Estimates, from a fitted model

# ML-estimated stiffness coefficient C12 [GPa]; ML-estimated volume per atom [Å³]; ML-estimated shear modulus [GPa]
Fe0.92Ni0.08 (Fm-3m, No. 225): 132, 11.91, 70
Ba3Dy2Cl12: 20.1, 27.6, 15.0
LuAg: 63, 22.1, 32.9
CdLiF3: 48.1, 11.72, 29.7
Ga4Cu: 40.0, 17.14, 38.8
Fe0.14Ni0.86: 154, 11.04, 84
Ga5SiB2: 59, 14.88, 49.0
HMnO3 (R-3c, No. 167): 68, 9.04, 53
Yb6Al4Co2O17: 115, 10.73, 85
Tb0.94Tm0.06: 25.8, 31.7, 22.8
Mn3Al2(GeO4)3 garnet: 116, 10.39, 85
AlS: 31.4, 20.9, 21.3
Nb0.8Fe1.2: 127, 13.62, 87
TlCaF3: 28.3, 17.35, 24.6
Zn0.74Fe0.18Ga0.0064Mg0.0736Al2O4: 170, 9.57, 103
Mn5Fe8Si9: 123, 11.71, 103
Ni2Sn: 129, 13.53, 49.5
VHo: 45.6, 21.8, 27.3
Mn2.43Fe0.47Ca0.12Al1.92In0.06Si3O12 (Ia-3d, No. 230): 110, 9.85, 95
MnSi2: 71, 12.21, 119
LiBrO3: 19.1, 13.27, 19.4
La0.13Y0.87: 26.9, 33.5, 22.4
Ti17Ge31: 28.0, 15.90, 87
Ta0.35W0.65: 192, 16.72, 116
Ce0.95La0.05B5.87: 16.5, 10.22, 118
Cd0.99Bi0.01O: 109, 13.03, 47.6
Ba0.94Sr0.06Te: 11.9, 41.8, 18.5
ZrGe: 90, 18.64, 75
KCu3Br4Cl3: 15.5, 25.9, 7.2
Ca12Fe14O33: 110, 12.22, 57
Ag5TlO4: 69, 15.65, 15.1
IrPd3: 195, 14.46, 76